Estimates for ideal, clean interfaces

hexagonal NiSb(101̄1)/antifluorite Ir₂P(111) interface; ML-r2SCAN+rVV10; work of separation: 2.93 J/m²
Rh(111) on B-ended VB2(0001) (aluminium diboride structure); ML-r2SCAN+rVV10 (remark: this method has passed no lab check, and failed one on pairs that react); work of separation: 4.99 J/m²
Fd-3m LuRh2(110) on Cmcm CaTi2O4(001); ML-r2SCAN+rVV10; work of separation: 2.13 J/m²
tetragonal Mo₅Si₃(100)/orthorhombic CaAg(111) interface; ML-r2SCAN+rVV10; work of separation: 2.3 J/m²
orthorhombic Pb₃O₄(100)/cubic BeS(110) interface; ML-r2SCAN+rVV10; work of separation: 1.21 J/m²
perovskite GdScO₃(100)/α-SrTa₂O₆(001) interface; ML-r2SCAN+rVV10; work of separation: 1.65 J/m²
orthorhombic Au₂O₃(010)/orthorhombic AlInN₂(100) [wurtzite (11-20)] interface; ML-r2SCAN+rVV10; work of separation: 2.97 J/m²
cubic ZrN(100)/tetragonal Sr₂ZnN₂(110) interface; ML-r2SCAN+rVV10 (remark: this method failed a lab check: work of separation); work of separation: 1.47 J/m²
tetragonal HfH₂(101)/D022 NbGa₃(001) interface; ML-r2SCAN+rVV10; work of separation: 2.61 J/m²
hexagonal MoC(101̄0)/cubic DyH₂(110) interface; ML-r2SCAN+rVV10; work of separation: 2.51 J/m²
orthorhombic TiGe₂(111)/orthorhombic V₃B₄(001) interface; ML-r2SCAN+rVV10; work of separation: 3.73 J/m²
RuAl(110) on SnO2(110) (rutile structure); ML-r2SCAN+rVV10 (remark: this method failed a lab check: a work of adhesion's change between two substrates); work of separation: 2.32 J/m²
Cmcm Pd3Te2(110) on I4/mmm Ba2ZnN2(101); ML-r2SCAN+rVV10 (remark: this method failed a lab check: work of separation); work of separation: 1.24 J/m²
A-type Nd₂O₃(0001)/orthorhombic SrGa₂Te₄(010) interface; ML-r2SCAN+rVV10; work of separation: 0.61 J/m²
hexagonal Hf₅Ge₃(101̄0)/tetragonal Sr₂ZnN₂(001) interface; ML-r2SCAN+rVV10 (remark: this method failed a lab check: work of separation); work of separation: 1.77 J/m²
D022 NbGa₃(001)/orthorhombic HfSi(210) interface; ML-r2SCAN+rVV10; work of separation: 2.75 J/m²
P4/mmm TaRu(110) on P63/mmc Na3As(10-10); ML-r2SCAN+rVV10 (remark: this method failed a lab check: work of separation); work of separation: 1.48 J/m²
CuZn(110) on WB(112) (α-MoB structure); ML-r2SCAN+rVV10 (remark: this method has passed no lab check, and failed one on pairs that react); work of separation: 3.2 J/m²
Pnma AlO2H(100) on P4/nmm BaZrN2(001); ML-r2SCAN+rVV10; work of separation: 0.7 J/m²
tetragonal MnF₂(110)/hexagonal Si₃N₄(101̄0) interface; ML-r2SCAN+rVV10; work of separation: 1.51 J/m²
La(001)/Mg-ended cubic perovskite-type KMgF₃(001); ML-r2SCAN+rVV10 (remark: this method failed a lab check: a work of adhesion's change between two substrates); work of separation: 0.53 J/m²
Cu(001) on RuSi(110) (caesium chloride structure); ML-r2SCAN+rVV10 (remark: this method has passed no lab check, and failed one on pairs that react); work of separation: 3.18 J/m²
cubic NiAl(110)/C40 NbGe₂(101̄0) interface; ML-r2SCAN+rVV10; work of separation: 2.5 J/m²
orthorhombic HfSi(210)/D03 LaMg₃(100) interface; ML-r2SCAN+rVV10; work of separation: 2.12 J/m²